Estimates, from a fitted model

For each compound: ML-estimated band gap energy [eV]; ML-estimated melting temperature [kelvin]; ML-estimated highest phonon frequency [meV]; ML-estimated heat conductivity [W/(m K)]; ML-estimated Debye temperature [K]
Na$_2$CaSb$_4$O$_{12}$: 3.97, 1594, 103, 3.09, 506
In1.9Ga0.1HgS4: 1.86, 1180, 42.4, 1.53, 209
Ba$_{3.2}$Sr$_{0.8}$Bi$_6$O$_{13}$: 2.80, 1196, 79.8, 0.97, 214
InNaS0.55Se1.45: 2.62, 1104, 31.9, 1.19, 235
Tb$_2$Te$_2$O$_7$: 3.58, 1595, 92.0, 1.82, 319
YSe$_{0.07}$O$_{0.63}$H$_{1.6}$: 2.74, 1521, 176, 3.09, 469
KNa$_4$SiP$_3$: 1.94, 1085, 60.2, 1.45, 321
BaCoSeF: 1.32, 1408, 36.9, 1.95, 248
Sr$_2$LaNbO$_6$: 3.99, 2433, 92.3, 1.70, 399
TbBiFe$_2$O$_6$: 1.81, 1576, 81.8, 2.70, 400
Cs2TiK2S4: 3.02, 1101, 54.5, 0.76, 169
RbNd$_2$AgO$_4$: 3.19, 1711, 67.5, 1.77, 288
BeAg2SnSe4: 1.63, 1117, 60.3, 0.69, 202
Li2ZnSn0.94Ba0.06Se4: 1.94, 1104, 44.9, 2.67, 236
HoPdSb: 0.21, 1783, 21.4, 2.68, 269
NdFe2BiO6: 1.87, 1581, 81.5, 2.80, 396